ML estimates for real and hypothetical materials.

With ML-r²SCAN with HSE06 band edges, we obtain for the As_Se defect in ordered Mg₀.₂₅Zn₀.₇₅Se (P4̄3m, cubic) (remark: further charges may be stable) a trap level E_t − E_v (-/0) of 0.9 eV.
With ML-HSE, we obtain for K2RbPdF6 (P1) an estimated bandgap of 3.0 eV.
With ML-r²SCAN+rVV10, we obtain for ordered Ca₄GeBr₃.₅Cl₀.₅ (Pnma, orthorhombic) a conduction-band effective mass of 0.5 mₑ.
Calculations on LaV₂Al₂₀ (Fd3̄m, cubic) with ML-r²SCAN (remark: without LO-TO splitting) yield a highest Γ-point phonon frequency of 418 cm-1.
With ML-HSE06 + spin-orbit coupling, we obtain for the In₀.₀₆₂₅Al₀.₉₃₇₅As₀.₃₁₂₅Sb₀.₆₈₇₅–HgMgSe (12.5% Hg) heterointerface, coherently strained to (001)-oriented GaAs (remark: this method failed a lab check) a band offset VBM(first layer) − VBM(second layer) of 1.9 eV.
Calculations on Ti₄SnTe₅ (C2/m, monoclinic) with ML-HSE yield an estimated bandgap of 0.0 eV.
With ML-r²SCAN+rVV10 with HSE06 band edges, we obtain for the Cl_S defect in ZnInCrS₄ (Imma, orthorhombic) (in the growth that favours it most) (remark: further charges may be stable) a formation energy ΔE_f with the Fermi level at the center of the bandgap of 0.2 eV.
Calculations on YMgIn₂ (P4/mmm, tetragonal) with ML-r²SCAN yield an ω_p of 5.2 eV.
With ML-r²SCAN+rVV10 with HSE06 band edges, we obtain for the Se_S defect in WSeS (P6₃mc, hexagonal) (in the growth that favours it most) (remark: further charges may be stable) a formation energy ΔE_f with the Fermi level at the center of the bandgap of 0.0 eV.
With ML-r²SCAN, we obtain for FeOsGa (P6̄2m, hexagonal) a shear modulus of elasticity of 84 GPa.
With an ML model of the study of a defect (r²SCAN+rVV10, against HSE06's band edges), we obtain for the As_Se defect in Li₄Sc₆Se₁₁ (C2, monoclinic) (remark: further charges may be stable) an energy of formation of the defect with the Fermi energy at the gap centre, in the growth limit that favours it of 1.0 eV.
Calculations on the Al–Au antisite pair in ErAuAl (Pnma, orthorhombic) (charge: 0) with ML-r²SCAN yield a formation energy of a close antisite pair of 0.8 eV.